Predictions of a model fitted to DFT for real and hypothetical materials.

Compound & Symmetry & Case & Functional & Remark & Result \\
\hline
Ba2HgS3 & Pnma, no. 62 & - & ML-r2SCAN+rVV10 & without LO-TO splitting & highest phonon wavenumber at q = 0 (without LO–TO splitting) 287 cm^-1 \\
TmWO4Cl & C2/m, no. 12 & (001) surface plane, from the bulk band edges & ML-DFT-HSE06 & 4f levels left out & ionization potential (IP) 9.21 eV \\
SnPb2O6 & P-1, no. 2 & (001) surface plane & ML-DFT-r2SCAN & - & surface energy γ 0.74 J/m² \\
RhTaMoO7 & P21212 & - & ML-DFT-HSE06 & - & high-frequency relative permittivity 5.91 \\